Machine-learning estimates, not calculations

Compound & Method & Remark & Result \\
\hline
P21/m ZrTe3(10-1) on P63/mmc Zn(0001) & ML-predicted r2SCAN+rVV10 & - & separation work 0.7 J m-2 \\
hexagonal AlN(11-20)/rhombohedral MoS2(0001) & ML-predicted r2SCAN+rVV10 & - & separation work 0.4 J m-2 \\
hexagonal WS2(0001)/orthorhombic AgCuS(001) & ML-predicted r2SCAN+rVV10 & - & separation work 0.4 J m-2 \\
rhombohedral Ni3S2(10-11)/hexagonal MoS2(0001) & ML-predicted r2SCAN+rVV10 & this method failed a lab check: work of separation & separation work 0.5 J m-2 \\
Fm-3m Pd(100) on P-3m1 PdTe2(0001) & ML-predicted r2SCAN+rVV10 & - & separation work 2.5 J m-2 \\
hexagonal LiPd(0001)/hexagonal AlN(11-20) & ML-predicted r2SCAN+rVV10 & this method failed a lab check: work of separation & separation work 1.6 J m-2 \\
tetragonal TaP(001)/orthorhombic NiSi(011) & ML-predicted r2SCAN+rVV10 & - & separation work 4.3 J m-2 \\
fcc Cu(100)/monoclinic Ta2Se3(10-1) & ML-predicted r2SCAN+rVV10 & - & separation work 1.2 J m-2 \\
P63/mcm Y5Ge3(10-10) on Pm-3m Ti3AlN(100) & ML-predicted r2SCAN+rVV10 & - & separation work 2.4 J m-2 \\
cubic TiN(100)/tetragonal Ca4As2O(101) & ML-predicted r2SCAN+rVV10 & this method failed a lab check: work of separation & separation work 0.8 J m-2 \\
rhombohedral As(0001)/rhombohedral YOF(01-12) & ML-predicted r2SCAN+rVV10 & this method failed a lab check: work of separation & separation work 0.5 J m-2 \\
hexagonal MgB2(10-11)/hexagonal Mo2GaC(0001) & ML-predicted r2SCAN+rVV10 & - & separation work 4.3 J m-2 \\
tetragonal Zr3Te(101)/hexagonal HfB2(0001) & ML-predicted r2SCAN+rVV10 & - & separation work 5.3 J m-2 \\
P63/mcm Mn5Ge3(10-10) on Fm-3m HfO2(110) & ML-predicted r2SCAN+rVV10 & this method failed a lab check: work of separation & separation work 1.5 J m-2 \\
P-3m1 Co2AlSi2(11-20) on Pbcn Mo2C(101) & ML-predicted r2SCAN+rVV10 & - & separation work 3.6 J m-2 \\
P4/mcc NbTe4(110) on Pm-3m HfIr3(110) & ML-predicted r2SCAN+rVV10 & - & separation work 2.4 J m-2 \\
orthorhombic LaScO3(001)/cubic CuI(110) & ML-predicted r2SCAN+rVV10 & - & separation work 1 J m-2 \\
Imma BaPbO3(100) on Pnna GeAsSe(001) & ML-predicted r2SCAN+rVV10 & - & separation work 0.8 J m-2 \\
Cmc21 SrBi2Ta2O9(100) on I41/a SrMoO4(001) & ML-predicted r2SCAN+rVV10 & - & separation work 1.2 J m-2 \\
P6/mmm HfB2(10-11) on P4/nmm LaSF(001) & ML-predicted r2SCAN+rVV10 & this method failed a lab check: work of separation & separation work 1.4 J m-2 \\
Al(001) on B-ended W2B(001) (CuAl2 structure) & ML-predicted r2SCAN+rVV10 & this method has passed no lab check, and failed one on pairs that react & ideal work of separation (W_sep) 3.1 J m-2 \\
tetragonal GeO2(110)/cubic KCl(110) & ML-predicted r2SCAN+rVV10 & - & separation work 0.7 J m-2 \\
L12 NbRh3(100)/hexagonal Ti2AlC(0001) & ML-predicted r2SCAN+rVV10 & - & separation work 5.7 J m-2 \\
film of Ni(111) on MgAl2O4(001) (spinel type) & ML-predicted r2SCAN+rVV10 & this method failed a lab check: a work of adhesion's change between two substrates & ideal work of separation (W_sep) 1.1 J m-2 \\
cubic GaN(100)/tetragonal InGaSb2(100) [zincblende (110)] & ML-predicted r2SCAN+rVV10 & - & separation work 2.1 J m-2 \\
Pm-3m YbIn(110) on I-4 ZnAl2Se4(100) & ML-predicted r2SCAN+rVV10 & this method failed a lab check: work of separation & separation work 1.1 J m-2 \\
trigonal La2O2S(0001)/tetragonal LaOF(101) & ML-predicted r2SCAN+rVV10 & - & separation work 1.8 J m-2 \\
film of Li(110) on HfO2(−111) (baddeleyite structure) & ML-predicted r2SCAN+rVV10 & this method failed a lab check: a work of adhesion's change between two substrates & ideal work of separation (W_sep) 1.3 J m-2 \\
orthorhombic LiC(011)/monoclinic In2Ge2O7(010) & ML-predicted r2SCAN+rVV10 & - & separation work 1.4 J m-2 \\
Fe(110) on VSi2(0001) (C40 structure) & ML-predicted r2SCAN+rVV10 & this method has passed no lab check, and failed one on pairs that react & ideal work of separation (W_sep) 4.8 J m-2 \\
rutile IrO2(110)/orthorhombic MgSiN2(100) & ML-predicted r2SCAN+rVV10 & this method failed a lab check: work of separation & separation work 2.6 J m-2 \\
P63/mmc Ti(0001) on I41/amd Mo2N(101) & ML-predicted r2SCAN+rVV10 & - & separation work 5 J m-2 \\